crystal, theory, remark, interfacial work of separation [J m⁻²]
"GaP(111)A (F4̄3m) grown on BaF₂(111) (Fm3̄m), fit 2", ML-r²SCAN+rVV10, this method failed a lab check, 0.80